Machine-learning estimates, not calculations

* ferroelectric orthorhombic hafnium(IV) oxide, Ta–Ni complex (Ta_Hf–Ni_i): ML-HSE06 binding energy of the complex for (Ta_Hf–Ni_i)^{4-} from Ta_Hf^{3-} + Ni_i^{1-} (isolated defects minus complex) 0.93 eV